Machine-learning estimates, not calculations

{"compound": "alpha-quartz SiO2", "space_group": "P3221", "system": "substitutional C on the O site paired with the Zn-on-Si substitution at nearest-neighbour distance", "method": "ML-predicted HSE06", "remark": "shallow levels aren't counted", "position of the -1/-2 level above the VBM [eV]": 5.52}
{"compound": "α-SnO", "space_group": "P4/nmm", "system": "Hf on the Sn sublattice and the Li-on-Sn substitution side by side", "method": "surrogate HSE06", "binding energy (positive if they attract) (Fermi level at the valence band's top) [eV]": 0.04}
{"compound": "cubic CdTe", "system": "single In atom replacing Cd as a nearest neighbour of Li occupying one Cd site", "method": "ML-estimated HSE06", "binding energy of the 0 complex [eV]": 0.32}
{"compound": "monoclinic Ga2O3", "system": "Sr occupying one Ga site paired with one Mo atom in place of a host Ga atom at nearest-neighbour distance", "method": "ML-HSE06", "remark": "shallow levels aren't counted", "transition level above valence band (+1/0) [eV]": 2.42}
{"compound": "bulk 2H-WS2", "system": "Si on the S sublattice next to F on the S sublattice", "method": "estimated HSE06", "remark": "shallow levels aren't counted", "ε(0/-1) above the valence band maximum [eV]": 0.59}
{"compound": "Hf0.5Zr0.5O2 in hafnia's polar orthorhombic form, with Hf and Zr in alternate (001) planes", "system": "Ca at a site normally held by Hf directly beside the N-on-O substitution", "method": "ML-predicted HSE06", "complex binding energy with E_F at the host's own trapped hole's level [eV]": 0.62}
{"compound": "monoclinic ZrO2", "system": "one La atom in place of a host Zr atom next to the Se_O substitutional defect", "method": "ML-predicted HSE06", "binding energy of the +3 complex [eV]": 1.26}
{"compound": "anatase TiO2", "system": "F on interstitial sites, q = -1", "method": "ML-estimated r2SCAN", "migration barrier [eV]": 0.54}